compound  space group  functional  n(589 nm)
monoclinic C$_3$HF$_6$KO$_4$S$_2$  C2/c, no. 15  ML-r2SCAN+rVV10 shifted to the HSE06 gap  1.55
W3Ag2Se4  P3m1  ML-r2SCAN+rVV10 shifted to the HSE06 gap  4.32
monoclinic Os$_2$NaCsO$_8$  C2/m, no. 12  ML-r2SCAN shifted to the HSE06 gap  1.83
V2H24C24N4O7  P-1  ML-r2SCAN+rVV10 shifted to the HSE06 gap  1.89
Cs4AuIBr2  P-3c1  ML-r2SCAN+rVV10 shifted to the HSE06 gap  1.84
trigonal BaZrP$_2$O$_8$  P$\bar{3}$, no. 147  ML-r2SCAN shifted to the HSE06 gap  1.71
rhombohedral Ti$_3$Cu$_4$O$_8$  R32, no. 155  ML-r2SCAN+U shifted to the HSE06 gap  2.80
orthorhombic HgAg$_2$SI$_2$  Cmc2$_1$, no. 36  ML-r2SCAN+rVV10 shifted to the HSE06 gap  2.52
rhombohedral Sn$_3$Sr$_4$GeN$_8$  R$\bar{3}$m, no. 166  ML-r2SCAN shifted to the HSE06 gap  2.76
trigonal GaCoK$_2$O$_4$  P$\bar{3}$m1, no. 164  ML-r2SCAN+U shifted to the HSE06 gap  2.03
hexagonal Ba$_3$Ge$_3$O$_{12}$B$_2$  P$\bar{6}$2m, no. 189  ML-r2SCAN shifted to the HSE06 gap  1.73
C12H16Br2O5  P-1  ML-r2SCAN+rVV10 shifted to the HSE06 gap  1.70
Na2CeF6  P-31m  ML-r2SCAN shifted to the HSE06 gap  1.53
hexagonal BaGeTeO$_6$  P$\bar{6}$c2, no. 188  ML-r2SCAN shifted to the HSE06 gap  1.81
monoclinic niobium pentafluoride  P2$_1$/c, no. 14  ML-r2SCAN+rVV10 shifted to the HSE06 gap  1.60
SrTeO3  P21/m  ML-r2SCAN shifted to the HSE06 gap  2.01
trigonal ThPdTe$_2$  P3m1, no. 156  ML-r2SCAN shifted to the HSE06 gap  4.03
Cs3CeY3S8  R-3m  ML-r2SCAN+rVV10 shifted to the HSE06 gap  2.27
trigonal KH$_3$F$_4$  P312, no. 149  ML-r2SCAN shifted to the HSE06 gap  1.318
monoclinic Mg$_4$Ho$_6$Gd$_4$Po$_{12}$O$_{43}$  C2/c, no. 15  ML-r2SCAN shifted to the HSE06 gap  2.23
monoclinic BaGeP$_2$O$_8$  C2/c, no. 15  ML-r2SCAN shifted to the HSE06 gap  1.67
SrSc(SmO3)F2  P-62c  ML-r2SCAN shifted to the HSE06 gap  1.83
HfZrO4  Pm  ML-r2SCAN shifted to the HSE06 gap  2.14
Hg3Br2F  P3m1  ML-r2SCAN+rVV10 shifted to the HSE06 gap  2.52